Estimated by a model fitted to DFT

| compound | symmetry | system | method | remark | result |
|---|---|---|---|---|---|
| zinc-blende GaSb | F-43m | one Ta atom in place of a host Ga atom directly beside the Ga-on-Sb substitution | estimated HSE06 | shallow levels aren't counted | transition level below conduction band (-1/-2) 0.39 eV |
| α-Al2O3 | - | H at an interstitial site and In substituting for Al on neighbouring sites | ML-estimated HSE06 | shallow levels aren't counted | +1/-1 thermodynamic level below the CBM 2.83 eV |
| diamond | - | nearest-neighbour configuration of Ge at a site normally held by C and a single C vacancy | ML-estimated HSE06 | shallow levels aren't counted | transition level below conduction band (0/-1) 3.45 eV |
| SiGe, ordered as zinc blende (the real alloy is random) | - | bismuth substituting for germanium paired with nickel at a germanium site | ML-predicted HSE06 | shallow levels aren't counted | transition level below conduction band (0/-1) 0.51 eV |
| ZB InP | - | C atom at an interstitial site beside Y substituting for In | surrogate HSE06 | shallow levels aren't counted | 0/-1 thermodynamic level below the CBM 0.1 eV |
| silicon | - | B_Si-Ga_Si complex | surrogate HSE06 | shallow levels aren't counted | distance of the -1/-2 level below the conduction band 0.7 eV |
| wurtzite AlN | - | nearest-neighbour configuration of C substituting for Al and As at a site normally held by N | estimated HSE06 | shallow levels aren't counted | depth of the 0/-1 level below the CBM 1.59 eV |
| HfSiO4 | I41/amd | substitutional Cu on the Hf site and the Fe_Si substitutional defect on neighbouring sites | ML-estimated HSE06 | shallow levels aren't counted | transition level below conduction band (+1/0) 6.46 eV |
| monoclinic HfO2 | P21/c | one Cu atom in an interstitial position paired with a single F atom replacing O at nearest-neighbour distance | ML-HSE06 | shallow levels aren't counted | E_C − ε(0/-2) 0.32 eV |
| β-Si3N4 | P63/m | Nb_Si-Zn_Si complex | estimated HSE06 | shallow levels aren't counted | CBM-referenced depth of ε(+1/0) 5.55 eV |
| zinc-blende GaP | - | Ca on Ga's site next to Mo on Ga's site | ML-HSE06 | shallow levels aren't counted | transition level below conduction band (-1/-2) 0.13 eV |
| low quartz (SiO2) | - | Si monovacancy as a nearest neighbour of one Si atom in place of a host O atom | estimated HSE06 | shallow levels aren't counted | charge transition level (-1/-2) below the conduction band minimum 2.1 eV |
| bulk 2H-WS2 | - | Re on W's site next to a vacancy of W | ML-estimated HSE06 | shallow levels aren't counted | distance of the 0/-1 level below the conduction band 1.24 eV |
| β-Ga2O3 | - | Hf on Ga's site next to Ni on Ga's site | surrogate HSE06 | shallow levels aren't counted | distance of the +1/0 level below the conduction band 3.09 eV |
| α-SnO | P4/nmm | nearest-neighbour pair of the Ga-on-O substitution and the S_O substitutional defect | estimated HSE06 | shallow levels aren't counted | ε(+1/-1) measured down from the conduction band edge 0.06 eV |
| 4H-SiC | P63mc | Al_Si-Cl_Si complex | ML-predicted HSE06 | shallow levels aren't counted | 0/-1 thermodynamic level below the CBM 0.62 eV |
| h-BN | P63/mmc | nearest-neighbor pair of an O_N substitution and Cl on the N site | ML-predicted HSE06 | shallow levels aren't counted | charge transition level (+1/0) below the conduction band minimum 1.18 eV |
| rutile GeO2 | - | I_O-Sr_Ge pair | ML-predicted HSE06 | shallow levels aren't counted | charge transition level (+4/+3) below the conduction band minimum 3.33 eV |
| anatase TiO2 | - | S_O-Co_i pair | ML-HSE06 | shallow levels aren't counted | depth of the +4/+2 level below the CBM 1.64 eV |
| rhombohedral perovskite LaAlO3 | - | C_O-Cu_i pair | surrogate HSE06 | shallow levels aren't counted | ε(+3/+1) measured down from the conduction band edge 2.9 eV |
| hexagonal La2O3 | P-3m1 | nearest-neighbor pair of a K atom at an interstitial site and a Cl_O substitution | ML-HSE06 | shallow levels aren't counted | transition level below conduction band (0/-2) 0.05 eV |
| bixbyite Sc2O3 | - | interstitial Be next to interstitial Cu | ML-predicted HSE06 | shallow levels aren't counted | +4/+3 transition level relative to the CBM (downward) 4.06 eV |
| zinc-blende CdTe | - | I on the Te site paired with a Mo_Cd substitution | ML-HSE06 | shallow levels aren't counted | distance of the +2/+1 level below the conduction band 1.2 eV |
| ZnTe | F-43m | gallium at a tellurium site paired with a zinc vacancy | surrogate HSE06 | shallow levels aren't counted | transition level below conduction band (+1/-1) 1.46 eV |